Machine-learning estimates, not calculations

monoclinic HfO2 (P21/c), I_O-K_Hf complex
functional: ML-estimated HSE06
E_B (neutral): 6.72 eV

InGaZnO4 (P2/m), one Sb atom in place of a host Zn atom in the first coordination shell of substitutional Ca on the Ga site, an ordered alloy
functional: ML-HSE06
equilibrium binding energy at the valence band's top: 0.38 eV

β-Ga2O3, Cr atom at an interstitial site beside Be substituting for Ga
functional: ML-HSE06
charge-conserving binding energy for Be_Ga(-1) + Cr_i(+1) → Be_Ga–Cr_i(0): 1 eV

diamond, As substituting for C with the Bi_C substitutional defect as its nearest neighbour
functional: ML-predicted HSE06
energy lowering upon pairing, As_C(+1) + Bi_C(+1) → As_C–Bi_C(+2): -3.13 eV

rock-salt MgO, Lu_Mg-N_O complex
functional: ML-predicted HSE06
neutral-state association energy: 4.84 eV

HfZrO4 (Pc), Na interstitial beside a Ti atom occupying a Hf site, an ordered alloy
functional: ML-predicted HSE06
E_B (neutral): 2.26 eV

monoclinic ZrO2 (P21/c), single B atom replacing Zr directly beside S on the O sublattice
functional: surrogate HSE06
neutral complex dissociation energy: 2.66 eV

ZB GaAs, F substituting for As paired with Sn on the Ga site
functional: surrogate HSE06
charge-conserving binding energy for F_As(-2) + Sn_Ga(+1) → F_As–Sn_Ga(-1): 1.49 eV